Crystal	Symmetry	Case	Functional	Remark	Result
Mn4AlSnGe	P3m1	-	ML-DFT-PBEsol	-	ρ(300 K) 99 μΩ cm
Ga27As26P	F-43m	(110) slab	ML-RPBE	-	*CO adsorption energy ΔE from RPBE -0.2 eV
Ti2Ir3Al	R-3m	-	ML-DFT-PBEsol	-	predicted VBM–CBM gap 0.0 eV
La2Al11Ni2Ge2Pt	I-4m2	-	ML-DFT (r2SCAN)	-	unscreened plasma frequency 3.6 eV
BaPd4Pt	Cmmm	-	ML-DFT (r2SCAN)	-	predicted VBM–CBM gap 0.0 eV
ML MoS2–Ga0.9Nb0.1O1.6 interface	-	-	ML-r2SCAN with hybrid band edges	a learned potential made the glass; this method failed a lab check	E_c(Ga0.9Nb0.1O1.6) - E_c(MoS2) 0.5 eV
amorphous Si0.63B0.37OxNy (N/(N+O) = 0.42)	-	-	ML-r2SCAN+rVV10	a learned potential made the glass	E 106 GPa
junction between Hg0.25Mg0.75S0.375Se0.3125Te0.3125 and MgS1−xTex (x = 0.5625) on a (001) ZnTe substrate	-	-	ML-HSE06 + SOC	this method failed a lab check	E_v(Hg0.25Mg0.75S0.375Se0.3125Te0.3125) - E_v(MgS0.4375Te0.5625) -0.1 eV
MnRhPdIn	P21/m	(12-2) slab	ML-DFT (r2SCAN)	-	electron work function 4.5 eV
junction between YGaO3 and LaGaO3 on a (001) BiAl0.75Ga0.25O3 substrate	-	-	an ML model of a dielectric-dependent hybrid + SOC	this method failed a lab check	E_c(LaGaO3) - E_c(YGaO3) -0.3 eV
C14H20O4S	P21	-	ML-r2SCAN+rVV10	-	electron band mass 8 m_e
amorphous As66Sb34	-	-	ML-hybrid DFT (HSE06)	a learned potential made the glass	predicted E_g excluding tail states 1.4 eV
Ti7Ge3O20	Cmmm	-	ML-DFT (r2SCAN)	-	direction-averaged phonon thermal conductivity of the isotopically pure crystal at room temperature from the Boltzmann transport equation with r2SCAN 7 W/m-K
LaAlGe	C2	-	ML-DFT (r2SCAN)	-	ρ(300 K) 61 μΩ cm
TlCuHfS3	Cmcm	temperature: 300 K	ML-DFT (r2SCAN)	-	lattice contribution to thermal conductivity in the isotopically pure limit 1.5 W/m-K
Ba2P2Se6	P21/c	-	ML-hybrid DFT (HSE06)	-	optical permittivity ε_opt 5.3